{"compound": "R32 Ni3Se2(11-20) on Pnma GeSe(001)", "method": "ML-r²SCAN+rVV10 with HSE06 band edges", "remark": "this method failed a lab check", "electron barrier [eV]": 0.94}
{"compound": "Ca3TeAu2O5", "space_group": "R3, No. 146", "method": "ML-r2SCAN", "mean electron mass [m_e]": 0.68}
{"compound": "amorphous Ti84Al16 oxide", "method": "ML-r²SCAN+rVV10", "remark": "a learned potential made the glass", "density [g/cm³]": 3.83}
{"compound": "CsKAs2P", "space_group": "Fmmm", "system": "(110) surface", "method": "ML-r²SCAN+rVV10", "ionization energy [eV]": 2.81}
{"compound": "RhNi2W", "space_group": "I-4m2, No. 119", "method": "ML-r2SCAN", "shear modulus [GPa]": 115}
{"compound": "SrSb2O4", "space_group": "R-3m, No. 166", "system": "strontium vacancy migration, ion charge: 2, path: the easiest", "method": "ML-r²SCAN on a learned potential's paths", "migration barrier [eV]": 1.34}
{"compound": "Ba2MgCu3Sb4", "space_group": "P-4m2", "method": "ML-r2SCAN", "estimated band gap [eV]": 0.00}
{"compound": "Mo2N(100)/Ba2PbO4(001) stack", "method": "ML-r²SCAN+rVV10 with HSE06 band edges", "remark": "this method failed a lab check", "electron barrier [eV]": -0.20}
{"compound": "Sn2Cd2As3P", "space_group": "C2, No. 5", "system": "substitutional mercury on the cadmium site (HgCd), at the defect's most favorable μ limit", "method": "ML-r²SCAN with HSE06 band edges", "remark": "further charges may be stable", "formation energy with Fermi level in mid gap [eV]": 0.23}
{"compound": "ThV4Co8Ni8", "space_group": "I4/mmm", "system": "(213) surface", "method": "ML-RPBE", "adsorption energy of O by RPBE [eV]": -1.67}
{"compound": "amorphous Sn64Ga20In16 oxide", "method": "ML-r²SCAN+rVV10", "remark": "a learned potential made the glass", "density [g/cm³]": 6.45}
{"compound": "Li3Mg2As6Ir", "space_group": "R32, No. 155", "method": "ML-r²SCANh", "remark": "without LO-TO splitting", "top optical phonon [cm-1]": 348}
{"compound": "Rb4LiCe3S8", "space_group": "R-3m", "method": "ML-r²SCAN+rVV10", "energy of formation [eV/atom]": -1.89}
{"compound": "LaGe/GaN(000-1) Schottky contact", "method": "ML-r²SCAN with HSE06 band edges", "remark": "this method failed a lab check", "electron barrier [eV]": 1.09}
{"compound": "RhNiY", "space_group": "Ama2, No. 40", "method": "ML-r2SCAN", "energy of formation [eV/atom]": -0.59}
{"compound": "C9H15F3O3", "space_group": "P63", "method": "ML-r²SCAN+rVV10", "hole mass [m_e]": 9.1}
{"compound": "amorphous Fe26B40Co25Nb9", "method": "ML-r2SCAN", "remark": "a learned potential made the glass", "formation energy [eV/atom]": -0.10}
{"compound": "Bi2Al4O9(100) with an InSb(110) overlayer", "method": "ML-r²SCAN+rVV10", "remark": "this method failed a lab check", "work of separation [J/m²]": 0.46}
{"compound": "C16H15N3O", "space_group": "P-1, No. 2", "method": "ML-r²SCAN+rVV10", "estimated band gap [eV]": 2.74}
{"compound": "crystalline Mo3AlC4/a-Al2O3", "method": "ML-r2SCAN", "remark": "a learned potential made the glass", "unrelaxed work of separation [J/m²]": 1.52}
{"compound": "Y6ReSb2", "space_group": "P-62m", "system": "(10-10) surface", "method": "ML-r²SCAN+rVV10", "work function [eV]": 3.09}
{"compound": "Y3ZnGe3", "space_group": "Pmn21", "method": "ML-r2SCAN", "plasma frequency [eV]": 2.79}
{"compound": "LaCd(100)/LaNbO4(110) stack", "method": "ML-r²SCAN+rVV10 with HSE06 band edges", "remark": "this method failed a lab check", "electron barrier [eV]": 0.53}
{"compound": "Pd2Al5", "space_group": "P63/mmc", "system": "Al and Pd on each other's sites, charge: 0", "method": "ML-r2SCAN", "energy to exchange two nearby atoms [eV]": 1.44}